Estimated by a model fitted to DFT

With ML-estimated HSE06, we obtain for a manganese atom at an interstitial site beside substitutional iodine on the arsenic sublattice in cubic BAs (remark: shallow levels aren't counted) a +3/+2 thermodynamic level (from VBM) of 0.11 eV.
Calculations on a nearest-neighbor pair of a missing Mo atom and In substituting for Mo in bulk 2H-MoS2 with ML-predicted HSE06 yield a charge-conserving binding energy for In_Mo(-1) + v_Mo(0) + h⁺ → In_Mo–v_Mo(0) of 1.02 eV.